Q: What does ML-DFT (r2SCAN) give for NH<sub>4</sub>LiTeO<sub>4</sub> [Pna2<sub>1</sub>]?
A: The effective mass (holes) is 7 mₑ.

Q: What does ML-DFT (r2SCAN) give for SnCu4(SeO3)4I2 [C2/c]?
A: The effective mass (holes) is 7 mₑ.

Task: estimate the ML-DFT (r2SCAN) result for Pr2Hg2O5 [Pbam].
Answer: effective mass (holes) 1.7 mₑ

Q: What does ML-r²SCAN+rVV10 give for Ba<sub>3</sub>V<sub>2</sub>S<sub>7</sub> [P-1]?
A: The effective mass (holes) is 5 mₑ.

Task: estimate the ML-DFT (r2SCAN) result for K<sub>2</sub>Li<sub>4</sub>SbAs [Pm-3m].
Answer: effective mass (holes) 0.5 mₑ

Task: estimate the ML-DFT (r2SCAN) result for Sr<sub>2</sub>ScGaO<sub>5</sub> [P3m1].
Answer: effective mass (holes) 2.0 mₑ

Task: estimate the ML-DFT (r2SCAN) result for hilgardite-type Ca<sub>2</sub>B<sub>5</sub>O<sub>9</sub>Br.
Answer: effective mass (holes) 7 mₑ

Task: estimate the ML-r²SCAN+rVV10 result for RbCdInBr<sub>6</sub> [P312].
Answer: effective mass (holes) 7 mₑ

Task: estimate the ML-r²SCAN+rVV10 result for Ba3ThTe7 [Imm2].
Answer: effective mass (holes) 0.8 mₑ

Task: estimate the ML-r²SCAN+U result for Fr<sub>2</sub>NiO<sub>2</sub> [I4/mmm].
Answer: effective mass (holes) 9 mₑ

Task: estimate the ML-DFT (r2SCAN) result for Tl2NbF7 [C2/c].
Answer: effective mass (holes) 2.8 mₑ

Q: What does ML-DFT (r2SCAN) give for K<sub>2</sub>PtO<sub>2</sub> [Immm]?
A: The effective mass (holes) is 2.6 mₑ.

Task: estimate the ML-r²SCAN+rVV10 result for Si<sub>3</sub>SeS<sub>5</sub> [C2/m].
Answer: effective mass (holes) 2.2 mₑ

Task: estimate the ML-DFT (r2SCAN) result for Rb<sub>2</sub>NaSrCa<sub>2</sub>La<sub>3</sub>F<sub>18</sub> [P-1].
Answer: effective mass (holes) 16 mₑ

Q: What does ML-DFT (r2SCAN) give for SrB<sub>2</sub>Te<sub>4</sub> [P2<sub>1</sub>/c]?
A: The effective mass (holes) is 0.7 mₑ.

Q: What does ML-DFT (r2SCAN) give for NaRaIrH6 [F-43m]?
A: The effective mass (holes) is 22 mₑ.